These calculated values have been blurred a little, so none is exact.

Evaluating the migration barrier (within the (0 0 1) plane) for Pd hopping between interstitial positions in LiTaO₃ (lithium tantalate) (R3c, rhombohedral, rhombohedral, charge state 0) (remark: In r2SCAN a form with the displaced host atom further from the guest, or the host further rearranged, lies up to 0.4 eV below the lowest compact form) with approximate r2SCAN gives about 0.0 eV.
Result for S-vacancy-assisted migration of S-site N in ZnS (zinc sulfide) (F4̄3m, cubic, zinc-blende, charge state +1), approximate HSE06 level, migration barrier (in all three dimensions): about 2.81 eV.
The approximate HSE06 prediction for the migration barrier (in all three dimensions) of Zn-vacancy-assisted migration of Zn-site Na in ZnTe (zinc telluride) (F4̄3m, cubic, zinc-blende, charge state -3) (remark: The guest and the vacancy have formal charges of one sign, so they may repel, and be kept together only by the definition; In r2SCAN a form with the empty site further from the guest, or the host further rearranged, lies up to 0.2 eV below the lowest compact form) is 1.45 eV.
For reference, the approximate HSE06 migration barrier (within the (0 0 1) plane) for Sb hopping between interstitial positions in GaN (gallium nitride) (P6₃mc, hexagonal, wurtzite, charge state -1) (remark: In r2SCAN a form with the displaced host atom further from the guest, or the host further rearranged, lies up to 0.3 eV below the lowest compact form) is 2.8 eV.
Turning to Au migration by the interstitial mechanism in CdTe (F-43m, zinc-blende, charge +1), the approximate r2SCAN migration barrier (in all three dimensions) amounts to about 1.16 eV.
With the approximate HSE06 functional, the migration barrier (along [0 1 0]) for Be hopping between interstitial positions in Ga₂O₃ (gallium oxide) (C2/m, monoclinic, β-phase, charge state +2) works out to about 0.3 eV.
Using approximate r2SCAN, we find that the migration barrier (in all three dimensions) for Be hopping between interstitial positions in CaF₂ (calcium fluoride) (Fm3̄m, cubic, fluorite-type, charge state +2) is about 0.60 eV.
Evaluating the migration barrier (in all three dimensions) for vanadium migration by the interstitial mechanism in LiTaO3 (R3c, rhombohedral, charge +5) (remark: The lowest form's or the saddle's largest moves, in the smaller cell and then in HSE06, add up to over 0.8 Å, so HSE06's value is less sure) with approximate HSE06 gives about 2.59 eV.
Approximate r2SCAN migration barrier (along [0 1 0]) for Zn hopping between interstitial positions in Al₂O₃ (alumina) (C2/m, monoclinic, θ-phase, charge state +2): 0.92 eV.
Based on approximate r2SCAN, the migration barrier (in all three dimensions) for He migration by the interstitial mechanism in LaAlO3 (R-3c, rhombohedral, charge 0) is estimated at 0.7 eV.
Approximate r2SCAN predicts the migration barrier (within the (0 0 1) plane) for Ru hopping between interstitial positions in BN (boron nitride) (P6₃/mmc, hexagonal, hexagonal, charge state +1, unpaired electrons: 1) (remark: If the spin changes on the way, to 3 unpaired electrons, the barrier in r2SCAN could be as low as 1.15 eV; If the spin changes on the way, to 3 unpaired electrons, the barrier in HSE06 could be as low as 1.23 eV) to be 1.25 eV.
Result for Ta hopping between interstitial positions in TiO₂ (titanium dioxide) (P4₂/mnm, tetragonal, rutile, charge state +5) (remark: r2SCAN's barrier changed by -0.34 eV from the smaller supercell to the larger, so it may not be converged in the cell's size; In r2SCAN another form that isn't compact lies up to 0.2 eV below the one that the barrier counts from), approximate HSE06 level, migration barrier (within the (0 0 1) plane): 1.34 eV.
The predicted migration barrier (along [0 0 1]) for Ga-vacancy-assisted migration of Ga-site Zn in Ga₂O₃ (gallium oxide) (C2/m, monoclinic, β-phase, charge state -4) (remark: The guest and the vacancy have formal charges of one sign, so they may repel, and be kept together only by the definition), using approximate HSE06, is about 2.04 eV.
For a system consisting of Rh-vacancy-assisted migration of Rh-site Pt in Rh (rhodium) (Fm3̄m, cubic, fcc), the approximate r2SCAN migration barrier (in all three dimensions) is 1.66 eV.
As for Fe hopping between interstitial positions in MgO (magnesium oxide) (Fm3̄m, cubic, rock-salt, charge state 0, unpaired electrons: 2), the migration barrier (in all three dimensions) with approximate r2SCAN comes out at about 0.09 eV.
Method: approximate r2SCAN; property: migration barrier (along [0 0 1]); structure: Na hopping between interstitial positions in Si₃N₄ (silicon nitride) (P6₃/m, hexagonal, β-phase, charge state +1); value: 0.79 eV.
Result for K hopping between interstitial positions in InP (indium phosphide) (F4̄3m, cubic, zinc-blende, charge state +1), approximate HSE06 level, migration barrier (in all three dimensions): about 1.00 eV.
For Zn migration by the interstitial mechanism in WSe2 (P63/mmc, bulk 2H, charge +2), we find the approximate r2SCAN migration barrier (within the (0 0 1) plane) to be about 0.3 eV.
